Rough figures, taken from calculations and perturbed at random.

Next is substitutional Al on Si site 1 of plane 3, with 4 Si nearest neighbors, in sample 11 of an amorphous Ti0.50Si0.50 contact to Si, where approximate HSE06 (Ansatz, unrelaxed) puts the segregation energy E_seg from the bulk at -0.67 eV.
Going by approximate r²SCAN (Ansatz, unrelaxed), the segregation energy E_seg from the bulk for a-Ti0.50(Si,Ge)0.50/Si0.5Ge0.5 interface model 2 with B_Ge in plane 4 (site 3, first shell of 1 Ge and 3 Si) should be about -0.23 eV.
In approximate r²SCAN (Ansatz, on VASP's structure, k points: 4), the segregation energy E_seg from the bulk associated with As for Ge in the film (site 5, with 5 Ti, 1 Ge and 1 Si as neighbours) at a contact of amorphous Ti0.33(Si,Ge)0.67 on Si0.5Ge0.5, sample 2 is -1.0 eV.
What does approximate r²SCAN (VASP, relaxed) give for the segregation energy E_seg from the bulk of B for Si in plane 3 (site 1, with 4 Si as neighbours) at a contact of amorphous Ti0.50Si0.50 on Si, sample 23? -0.46 eV.
Approximate r²SCAN (VASP, relaxed, k points: 4, spin orbit: False) segregation energy E_seg from the bulk for In-doped a-Ti0.50Si0.50/Si contact sample 1 (dopant on Si site 4, layer 3, coordination: 1 Ti + 4 Si): about -1.50 eV.
Question: For As-doped a-Ti0.50Si0.50/Si contact sample 11 (dopant on Si site 1, layer 2, coordination: 1 Ti + 4 Si), what is the segregation energy E_seg from the bulk in approximate r²SCAN (VASP, unrelaxed)? Answer: about -0.2 eV.
Note that the approximate HSE06 + spin-orbit coupling segregation energy E_seg from the bulk for sample 3 of the Si0.5Ge0.5/amorphous Ti0.62(Si,Ge)0.38 junction with Si replaced by In at site 1 of plane 1 (neighbour shell of 3 Ti, 2 Ge and 1 Si) is -1.3 eV.
Q: What is the approximate r²SCAN (VASP, relaxed) segregation energy E_seg from the bulk for Se for Si in the film (site 1, with 2 Ti and 3 Si as neighbours) at a contact of amorphous Ti0.33Si0.67 on Si, sample 2? A: about -2.19 eV.
Checked the approximate r²SCAN (VASP, relaxed, force limit: 0.01, spin orbit: False) segregation energy E_seg from the bulk for a-Ti0.50(Si,Ge)0.50/Si0.5Ge0.5 interface model 7 with In_Ge in plane 1 (site 3, first shell of 2 Ge and 2 Si) and got about -1.03 eV.
Modelling Se for Ge in the film (site 6, with 7 Ti and 2 Si as neighbours) at a contact of amorphous Ti0.62(Si,Ge)0.38 on Si0.5Ge0.5, sample 4 with approximate HSE06 + spin-orbit coupling, one finds that the segregation energy E_seg from the bulk is about -2.2 eV.
For substitutional In on Si site 1 of plane 2, with 4 Si nearest neighbors, in sample 2 of an amorphous Ti0.33Si0.67 contact to Si, the approximate r²SCAN (Ansatz, on VASP's structure, spin orbit: False) segregation energy E_seg from the bulk is -0.48 eV.
This section concerns Al for Si in plane 2 (site 1, with 4 Si as neighbours) at a contact of amorphous Ti0.50Si0.50 on Si, sample 14, whose segregation energy E_seg from the bulk in approximate HSE06 + spin-orbit coupling is about -1.25 eV.
What does approximate HSE06 + spin-orbit coupling give for the segregation energy E_seg from the bulk of C for Ge in plane 3 (site 3, with 2 Ge and 2 Si as neighbours) at a contact of amorphous Ti0.62(Si,Ge)0.38 on Si0.5Ge0.5, sample 1? about -0.05 eV.
With the approximate HSE06 + spin-orbit coupling functional, the segregation energy E_seg from the bulk for Se for Ge in the film (site 3, with 4 Ti and 3 Si as neighbours) at a contact of amorphous Ti0.50(Si,Ge)0.50 on Si0.5Ge0.5, wide sample 3 works out to -1.9 eV.
Q: What is the approximate r²SCAN (VASP, relaxed, k points: 4, spin orbit: False) segregation energy E_seg from the bulk for sample 23 of the junction between amorphous Ti0.50Si0.50 and the underlying Si with one Sb atom in an interstice of the film (site 1, coordination shell of 4 Ti and 5 Si)? A: about -0.96 eV.
Estimated segregation energy E_seg from the bulk for substitutional Sn on Si site 1 of plane 3, with 4 Si nearest neighbors, in sample 14 of an amorphous Ti0.50Si0.50 contact to Si (remark: the film changed) (approximate HSE06 + spin-orbit coupling): about -0.35 eV.
